These calculated values have been blurred a little, so none is exact

[approximate HSE06] monoclinic ZrO2, single Zr vacancy directly beside Si substituting for Zr (remark: Si_Zr–v_Zr(-4) may not be converged; v_Zr can rearrange into a lower defect): association energy for Si_Zr(0) + v_Zr(-4) → Si_Zr–v_Zr(-4) = 1.91 eV
[approximate HSE06] B4 ZnO, complex of F in place of one O atom and S on the O site: binding energy at E_F = the conduction band's bottom = 0.03 eV
[approximate HSE06] tetragonal SrTiO3 [I4/mcm], Nb on Ti's site next to a vacancy of Ti (remark: sensitive to the host's soft mode; the perfect host can distort, which the reference lacks; Nb_Ti–v_Ti can rearrange into a lower defect; v_Ti can rearrange into a lower defect): binding energy (positive if they attract) (Fermi level at the conduction band's bottom) = -0.22 eV
[approximate HSE06] 4H-SiC [P63mc], P_C-S_C complex: pair binding energy at total charge +2 = -0.49 eV
[approximate HSE06] wurtzite AlN, B_Al-Zr_Al complex: binding energy evaluated at mid-gap = 0.58 eV
[approximate HSE06] zinc-blende AlAs, -1 state of the P_As-V_As pair: rate-limiting migration barrier (in all three dimensions) = 2.84 eV
[approximate HSE06] α-Al2O3, Y on Al's site next to Zr on Al's site (remark: some electrons of Y_Al–Zr_Al(-2) may be the host's own; some electrons of Y_Al–Zr_Al(-3) may be the host's own): position of the -2/-3 level above the VBM = 8.54 eV
[approximate HSE06] α-quartz SiO2, F in place of one O atom paired with substitutional N on the O sublattice (remark: F_O–N_O(0) has rearranged away from the named sites; the host may rearrange around F_O(0)): E_B (neutral) = 4.97 eV